NdRh2Ni4InB in P4mm, (100) surface by ML-DFT (r2SCAN) => surface energy γ 1.85 J/m²
P6/mmm ThNi2(10-11) on P4mm BaTiO3(110) by ML-r²SCAN+rVV10 (remark: this method failed a lab check) => work of separation 2.04 J/m²
copper scandium oxide in R$\bar{3}$m, interstitial oxygen by ML-r²SCAN with HSE06 band edges (remark: further charges may be stable) => donor level (0/+1) above E$_{v}$ 0.84 eV
Na$_{3}$In$_{7}$AgAu$_{5}$ in Cccm by ML-DFT (r2SCAN) => ω$_{p}$ 4.91 eV